bilayer of CaHI / ML-r2SCAN+rVV10 (remark: this method failed a lab check) / work of separation 0.229 J/m²
amorphous Zr0.59P0.25Nb0.16O2.205 / ML-r2SCAN with HSE06's shift (remark: a learned potential made the glass; this method failed a lab check) / estimated Tauc gap 4.62 eV
Ta3Se2 (Aem2), Se_i migration, ion charge: -2, path: the easiest / ML-r2SCAN+rVV10 on a learned potential's paths / migration barrier 1.58 eV
amorphous GeTaScOxNy (Ge:Ta:Sc = 77:20:3, O:N = 67:33) / ML-r2SCAN (remark: a learned potential made the glass) / formation energy -1.74 eV/atom
strontium hexafluoroplumbate (R-3), H_i / ML-r2SCAN with HSE06 band edges (remark: further charges may be stable) / transition level above valence band (+1/0) 4.28 eV
Zr2Rh/BP (110) metal-semiconductor junction / ML-r2SCAN with HSE06 band edges (remark: this method failed a lab check) / electron barrier 1.22 eV
CoNaCs2H6 (P-3m1) / ML-r2SCAN and HSE06 / electronic permittivity 2.86
Sn4CuSr (P2_1/m) / ML-r2SCAN / estimated band gap 0.00 eV
Sc8Ge3BiTe4 (R-3m) / ML-r2SCAN+rVV10 / bulk modulus 73 GPa
In0.1875Al0.8125As/In0.1875Al0.25Ga0.5625As0.25P0.75 on In0.375Al0.625As(001) / ML-HSE06 + SOC (remark: this method failed a lab check) / hole barrier from the first layer into the second -0.16 eV
RhIrIn6Sc12 (R3), (11-20) surface / ML-RPBE / adsorption energy of N by RPBE -2.40 eV
TcTaSi (Ima2) / ML-r2SCAN / bulk modulus 260 GPa
amorphous Sc2Ba2O5 on 4H-SiC / ML-r2SCAN with hybrid band edges (remark: a learned potential made the glass; this method failed a lab check) / electron barrier 0.24 eV
Bi2Ca3O6 (I4/mmm) / ML-r2SCAN (remark: without LO-TO splitting) / highest zone-center phonon frequency 577 cm-1
amorphous Si55C45 at 2.411 g/cm³ / ML-r2SCAN+rVV10 (remark: a learned potential made the glass) / Young's modulus 184 GPa
1L-antimonene/VN (100) interface / ML-r2SCAN+rVV10 / unrelaxed work of separation 0.56 J/m²
Cd2Cs4Ge2Te8Se (P2_1) / ML-r2SCAN and r2SCAN+rVV10 / electronic permittivity 6.10
Fd-3m MgAl2O4(100) on Fd-3m Ge(111) / ML-r2SCAN+rVV10 with HSE06 band edges / valence offset (film less substrate) -4.42 eV
Si0.8125Ge0.0625Sn0.125/In0.1875Al0.4375Ga0.375As0.8125P0.1875 heterostructure grown on ZnSe0.9375Te0.0625(110) / ML-HSE06 + SOC (remark: this method failed a lab check) / hole barrier from the first layer into the second 0.46 eV
keutschite (Cu2AgAsS4), Ga_i / an ML model of the study of a defect (r2SCAN, against HSE06's band edges, with one trapped carrier's self-interaction removed) (remark: further charges may be stable) / defect's formation energy in mid-gap, under the growth that favours it 3.12 eV
Sc2Y3Pr3N8 (Cmmm), Mg_Y / ML-r2SCAN with HSE06 band edges (remark: further charges may be stable; 4f levels left out) / transition level above valence band (0/-1) 0.03 eV
Ni3CaSe4 (P-6m2) / ML-HSE06 / estimated band gap 0.10 eV
GdAgOF4 (P-1) / ML-r2SCAN+U / shear modulus 20.2 GPa
Rb2U3TaO12 (C2/m) / ML-PBEsol+U (remark: without LO-TO splitting) / highest zone-center phonon frequency 864 cm-1